Estimates, from a fitted model

ML-estimated mean atomic volume [Å³/atom]:
P₄Pd₅ (space group I4/m), 15.09
titanium tungsten sulfide TiWS₅, 21.3
Rb2Cu2Bi2Se5, 27.8
KSrC₃S₃O₃, 18.39
H₁₂PtI₂Cl₂O₃, 14.38
thallium copper sulfide Tl₂Cu₄S₃, 19.16
cesium magnesium chloride Cs₆Mg₃Cl₁₀, 32.1
zinc molybdenum carbide ZnMo₃C, 13.30
Sb₀.₀₈As₁.₉₂S₂F₃, 20.1
AgH₈Ge₃Cl₂I, 17.62
Cs₅BiP₄Se₁₁.₆₄Te₀.₃₆, 33.9
BaMnGeSe₄, 28.7
Na₃C₆I₂N₅O₁₄, 14.75
Ta2Te4I10O, 37.0
Fe3AsN, 11.15
RbMgN, 18.80